Estimates, from a fitted model

# ML-estimated compression modulus [GPa]; ML-estimated volume per atom [Å³]; ML-estimated thermal conductivity [W/(m K)]; ML-estimated formation enthalpy [eV/at.]
Co3P, 196, 10.94, 3.55, -0.40
PrCe6Be13Cu23Si, 102, 14.09, 14.8, -0.19
CoAs3O9, 85, 11.77, 6.5, -1.40
K2MnS3F22, 11.5, 14.77, 1.02, -2.19
Ho10Zn20Tl9, 73, 20.3, 23.3, -0.39
Li0.08Co0.92O, 173, 9.57, 6.7, -1.35
Ba7Br2F12, 54, 20.4, 2.06, -4.00
Co(BrO3)2, 23.9, 14.70, 2.49, -0.27
Cr2Cd6Zn4Se13, 54, 24.8, 1.58, -0.70
Zr4Zn2O, 133, 17.39, 6.1, -1.07
B6S, 180, 8.77, 66, -0.42
Sc6S, 66, 22.7, 5.7, -0.64
CoSbO2Br, 33.8, 18.47, 1.88, -1.20
CaMg(GeO3)2, 107, 11.73, 5.4, -2.60
Fe2WO4 (R-3m, no. 166), 153, 11.23, 3.72, -1.76
Sc19In8N7, 113, 17.59, 24.5, -1.20